# Learned estimates of DFT results for materials that may not exist

formula, theory, remark, electron barrier [eV]
rhombohedral GeSb2Te4(0001) with an orthorhombic PtGe(001) overlayer, ML-r²SCAN+rVV10 with HSE06 band edges, this method failed a lab check, -0.07
rhombohedral Sb2Te3(0001) with an orthorhombic Y3Ge4(001) overlayer, ML-r²SCAN+rVV10 with HSE06 band edges, this method failed a lab check, -0.24
monoclinic VS4(010) with a hexagonal Pr(0001) overlayer, ML-r²SCAN+rVV10 with HSE06 band edges, this method failed a lab check; 4f levels left out, 0.76
Im-3m K(110) on P63mc CdS(10-10), ML-r²SCAN+rVV10 with HSE06 band edges, this method failed a lab check, -0.15